Within ML-r2SCAN+U, MnHf2SiO6 (space group C2/m, monoclinic) is found to have a hole effective mass mh* of 4 m_0.

Ca5As3O12Cl (space group P63/m, hexagonal) (at 300 K) was studied in ML-DFT-r2SCAN, where its κ_lat without phonon-isotope scattering equals 1.2 W/mK.

Sn2LaSc2 (space group P4/mbm, tetragonal) was studied in ML-DFT-r2SCAN, where its bulk modulus B0 equals 67 GPa.

Within ML-DFT-r2SCAN, GaAuAlCu (space group F-43m, cubic) is found to have a heat of formation of -0.1 eV atom⁻¹.

A (211)-oriented surface of V2BiYO8 (space group I-4, tetragonal) was studied in ML-DFT-r2SCAN, where its valence band maximum below the vacuum level equals 7.1 eV.

Al6Cu5Pt (space group Immm, orthorhombic) was studied in ML-DFT-r2SCAN, where its G equals 53 GPa.

Within ML-r2SCAN+rVV10, cubic BaO(100) with a cubic Cs2GeF6(110) overlayer (remark: this method failed a lab check) is found to have an interface separation energy of 0.2 J/m2.

Within ML-r2SCAN+rVV10, Sn2S2(TeS3) (space group P1) (remark: without LO-TO splitting) is found to have a maximum zone-center phonon frequency (no LO-TO splitting) of 405 cm-1.